crystal & space group & theory & figure of merit ρλ along the optimal transport axis [×10⁻¹⁶ Ω m²] \\
\hline
MgMnCo$_{2}$ & No. 123 & ML-DFT (r2SCAN) & 12.7 \\